# Predictions of a model fitted to DFT for possibly hypothetical materials (not first-principles results)

With ML-r2SCAN meta-GGA, we obtain for Mn8Rh [I4/mmm, no. 139] (remark: without LO-TO splitting) a highest-frequency Γ mode without LO–TO splitting of 258 cm^-1.
With ML-r2SCAN meta-GGA, we obtain for ordered TiGa1.5Al0.5 [Cmmm, no. 65] a plasma frequency of 4.01 eV.
With ML-r²SCAN with HSE06's shift, we obtain for amorphous Ta58Bi21Zn13Ti8 oxide (remark: a learned potential made the glass; this method failed a lab check) an estimated Tauc-plot optical bandgap of 4.25 eV.
Calculations on amorphous Ge38Si3Se59 with ML-r²SCAN with HSE06's shift (remark: a learned potential made the glass; this method failed a lab check) yield an estimated Tauc-plot optical bandgap of 1.32 eV.
With ML-r2SCAN meta-GGA, we obtain for crystalline Sc3Zr on amorphous HfSiO4 with 2 O/nm² between them (remark: a learned potential made the glass; this method failed a lab check) an effective work function of 3.71 eV.
Calculations on Si–Ba–O–N glass (28.1 at.% Si, 15.1 at.% Ba, 27.8 at.% O and 29 at.% N) with ML-r²SCAN+rVV10 (remark: a learned potential made the glass) yield a tensile modulus of 82 GPa.
With ML-r²SCAN+D3, we obtain for GeAsTeSe glass (atomic ratio Ge:As:Te:Se = 13:15:31:41) (remark: a learned potential made the glass) a ΔEf of -0.02 eV atom⁻¹.
With ML-r2SCAN meta-GGA, we obtain for Si–Y–Sr–O glass (19 at.% Si, 15.7 at.% Y, 1.8 at.% Sr and 63.4 at.% O) (remark: a learned potential made the glass) an estimated band gap Eg including band-tail states of 4.62 eV.
Calculations on La_{Y} in YSc3Se6 [P21/m, no. 11] with ML-r²SCAN with HSE06 band edges (remark: further charges may be stable) yield a transition level ε(-/0) measured from the VBM of 1.47 eV.
With ML-r2SCAN meta-GGA, we obtain for Y2RhP [Amm2] an estimated Eg of 0.00 eV.
Calculations on a neutral Sr vacancy in Sr3Sc9Mn3CdBi20 [Pmm2] (Sr-rich) with ML-r²SCAN+rVV10 yield an energy of formation of 3.25 eV.
With ML-r2SCAN meta-GGA, we obtain for Ti4AuGeN2 [P-6m2, no. 187] a shear modulus of 91 GPa.